Estimates, from a fitted model

Columns: ML-estimated fundamental gap [electron volts]; ML-estimated melting point [kelvin]; ML-estimated thermal conductivity k [W/(m K)]; ML-estimated formation enthalpy [eV/atom]; ML-estimated high-frequency dielectric constant
P6$_3$mc Al$_{0.28}$Sn$_{0.04}$In$_{0.068}$Ga$_{0.612}$N 3.36 1978 12 -0.9 4.89
SrLa$_{0.2}$Y$_{0.8}$AgTe$_3$ 1.51 1443 0.8 -1.4 7.9
NaMgP 1.88 1365 4.5 -0.77 6.0
Cs$_4$HfFe$_2$Br$_6$Cl$_6$ 2.64 863 0.55 -1.8 3.28
Zr$_{0.08}$Pr$_{0.92}$MnAsO 0.87 1722 4.0 -2.0 8.5
SrAg$_2$SnSe$_4$ 1.23 1111 0.49 -0.78 7.5
TaGa$_{0.7}$Fe$_{0.3}$O$_4$ 3.11 1708 3.5 -2.7 4.65
Cs$_{0.4}$Li$_{0.6}$DyO$_2$ 5.25 1961 1.8 -3.1 3.53